Estimates, from a fitted model

# ML-estimated energy gap [eV]; ML-estimated volume per atom [Å³]; ML-estimated Debye temperature [kelvin]
BaHgSi0.03Ge0.97S4 = 3.1 26 200
Sc0.8Fe0.2CuO2 (space group R-3m) = 2.9 12.3 426
W0.9P0.1S2 = 2.1 18.3 247
Si0.01Sn0.99PbS3 = 1.1 23 215
AgCd2InSe3.6S0.4 = 1.3 27 180
Cd3AsS4Br = 2.5 24 205
cadmium zinc scandium sulfide Cd0.97Zn0.03Sc2S4 = 2.3 22 307
sodium aluminum gallium telluride NaAl0.99Ga0.01Te2 = 2.4 29 181
praseodymium thulium chromium oxide Pr0.8Tm0.2CrO3 = 3.0 11.6 528
Pb1.8Sr0.2OF2 (space group P4_2/nmc) = 3.9 18.6 187
RbH3O2 (space group P2_1/c) = 5.9 11.6 268
B4P4N = 1.6 12.7 737
tin copper telluride Sn0.971Cu0.029Te2 = 0.41 32 156
tin copper sulfide Sn0.94Cu0.06S2 = 1.8 23 239
BaLi1.84Cu0.16GeSe4 = 2.2 25 226
K4Na2Ge15P5 = 1.2 24 261